Machine-learning estimates, not calculations

## Ta₆S(001) [C2/c]/PtSi(101) [Pnma] interface
ML-r²SCAN+rVV10 results
work of separation: 4.6 J/m²